tetragonal SnGa₂S in I-42d, tetragonal, S_Ga | ML-r2SCAN with HSE06 band edges (remark: further charges may be stable) | (0/-1) charge transition level above the VBM: 0.35 eV
C2/m BiSe₂(100)/Pnnm OsSb₂(101) heterojunction | ML-r2SCAN+rVV10 with HSE06 band edges | Ev(BiSe₂) - Ev(OsSb₂): -0.27 eV
R-3m PtCoO₂(0001) on F-43m TiNiSn(110) | ML-r2SCAN+rVV10 with HSE06 band edges (remark: this method failed a lab check) | electron injection barrier: 0.20 eV
PtSbP in P213, (100) surface, from the bulk band edges | ML-hybrid DFT (HSE06) | ionization energy: 5.26 eV
ThZr3O8 in I-42m, Nb on Zr's site | ML-r2SCAN with HSE06 band edges (remark: further charges may be stable) | (+1/0) charge transition level above the VBM: 4.07 eV
triclinic Sn₂Mn₁₂Hf₆Dy₂Ge₁₃ in P-1, triclinic | ML-DFT (r2SCAN) | G-modulus: 67 GPa
orthorhombic Ca₅Sb₄ in Cmce, orthorhombic, V_Sb | ML-r2SCAN+rVV10 with HSE06 band edges (remark: further charges may be stable) | (+1/0) charge transition level above the VBM: 0.31 eV
monoclinic SnCdCu₂Te₃S in Cm, monoclinic, V_Cu | ML-hybrid DFT (HSE06) (remark: further charges may be stable) | (0/-1) charge transition level above the VBM: 0.04 eV
amorphous Si67Ti33 oxide | ML-DFT (r2SCAN) (remark: a learned potential made the glass) | static dielectric constant: 6.50
C13H18N4O3S in P-1 | ML-DFT (r2SCAN) (remark: without LO-TO splitting) | highest Γ-point phonon frequency: 3254 cm⁻¹
orthorhombic Ni₁₃Y₄C₄(010) surface in Cmmm, orthorhombic | ML-DFT (r2SCAN) | surface energy σ: 1.79 J m⁻²
β-(In₀.₁₂₅Ga₀.₈₇₅)₂O₃/β-AlIn₀.₅Ga₀.₅O₃ heterojunction, (−201) orientation, at the in-plane lattice constant of β-AlIn₀.₅Ga₀.₅O₃ | an ML model of a dielectric-dependent hybrid+SOC (remark: this method failed a lab check) | Ec(β-AlIn₀.₅Ga₀.₅O₃) - Ec(β-In₀.₂₅Ga₁.₇₅O₃): 0.38 eV
melt-quenched amorphous Si-Ca-Ti-O (cation ratio Si:Ca:Ti = 59:26:15) | ML-r2SCAN+rVV10 (remark: a learned potential made the glass) | modulus of elasticity: 70 GPa
CsCuSe2 in P21/c | ML-r2SCAN+rVV10 (remark: without LO-TO splitting) | highest Γ-point phonon frequency: 248 cm⁻¹
W(110) bonded to Na₂O(111) | ML-r2SCAN+rVV10 with HSE06 band edges | electron injection barrier: 2.50 eV
monoclinic Al₂Hf₇Na₂Se₁₇ in P2₁/c, monoclinic | ML-r2SCAN+rVV10, quasi-harmonic to first order | average linear CTE at 300 K (r2SCAN): 14.1 ×10⁻⁶ K⁻¹